Surrogate-model predictions

Pa(110) [I4/mmm] deposited on Sr2Nb2O7(010) [Cmc2_1] / surrogate r2SCAN+rVV10 (remark: this method failed a lab check: work of separation) / work of separation: 2.41 J/m^2
ScPd3(110) [Pm-3m] deposited on TiSb2(112) [I4/mcm] / surrogate r2SCAN+rVV10 / work of separation: 2.85 J/m^2
BP(100) [F-43m] deposited on Rb2PbCl6(100) [Fm-3m] / surrogate r2SCAN+rVV10 / work of separation: 0.36 J/m^2
GaO2H(100) [Pnma] deposited on GeTe(100) [Fm-3m] / surrogate r2SCAN+rVV10 / work of separation: 0.26 J/m^2
BaZrO3(100) [Pm-3m] deposited on KZnF3(100) [Pm-3m] / surrogate r2SCAN+rVV10 / work of separation: 2.14 J/m^2
Pm-3m VIr3(100) on Pnma SrRuO3(100) / surrogate r2SCAN+rVV10 / work of separation: 3.27 J/m^2
InTe(111) [Fm-3m] deposited on Co2FeSi(110) [Fm-3m] / surrogate r2SCAN+rVV10 / work of separation: 1.58 J/m^2
Al(001)/CaWO4(001) interface / surrogate r2SCAN+rVV10 (remark: this method failed a lab check: a work of adhesion's change between two substrates) / work of separation: 0.55 J/m^2
NbSi2(0001) [P6_222] deposited on TlBr(110) [Pm-3m] / surrogate r2SCAN+rVV10 (remark: this method failed a lab check: work of separation) / work of separation: 0.95 J/m^2
Fd-3m YRh2(111) on P6322 Ni3N(0001) / surrogate r2SCAN+rVV10 / work of separation: 3.88 J/m^2
Co(0001) [P6_3/mmc] deposited on CsH(110) [Fm-3m] / surrogate r2SCAN+rVV10 (remark: this method failed a lab check: work of separation) / work of separation: 1.13 J/m^2
Nb3Te(110) [Pm-3n] deposited on Mg2Ge(110) [Fm-3m] / surrogate r2SCAN+rVV10 (remark: this method failed a lab check: work of separation) / work of separation: 2.62 J/m^2
Pbcn FeAl3Si2(100) on I41/amd YPO4(110) / surrogate r2SCAN+rVV10 (remark: this method failed a lab check: work of separation) / work of separation: 0.91 J/m^2
Mo2GaC(0001) [P6_3/mmc] deposited on CaCd2Sb2(0001) [P-3m1] / surrogate r2SCAN+rVV10 (remark: this method failed a lab check: work of separation) / work of separation: 2.62 J/m^2
P-62m TaN(10-11) on I4/mmm ZrH2(101) / surrogate r2SCAN+rVV10 / work of separation: 2.89 J/m^2
NiSi(001) [Pnma] deposited on In(110) [I4/mmm] / surrogate r2SCAN+rVV10 / work of separation: 1.84 J/m^2